Estimates, from a fitted model

Columns: ML-estimated band gap E_g [eV]; ML-estimated fusion temperature [K]; ML-estimated linear thermal expansivity [ppm/K]
Na2ZnSnTe4 | 1.01, 950, 25
TeBr | 1.40, 480, 32
Li$_{2}$VGaTe$_{3}$O$_{11}$ | 3.13, 1000, 15
LiMg$_{0.09}$Sr$_{0.91}$P | 2.04, 1500, 16
NiCrS$_{4}$ | 0.50, 1200, 12
ZrCdAg$_{2}$Se$_{4}$ | 1.50, 1200, 11
RbB$_{3}$P$_{2}$S$_{10}$ | 3.45, 760, 21
ZnK2GeS4 (Pna2_1, No. 33) | 3.38, 1100, 25
Na4ScCl7 | 5.39, 820, 30
Rb0.75Cs0.25Cl | 8.10, 930, 40
Ca$_{2}$FeReO$_{5.76}$Se$_{0.24}$ | 0.54, 1600, 10
K$_{0.1}$Na$_{0.9}$Se | 1.68, 830, 33
H$_{3}$Co(CN)$_{6}$ (No. 162) | 4.57, 490, 19
Mg$_{3}$Ta$_{6}$Eu$_{4}$O$_{24}$ | 3.41, 2000, 6.0
RbTi$_{2}$F$_{7}$ | 5.89, 1100, 15
Rb0.05K0.95TbGeS4 | 3.10, 1300, 17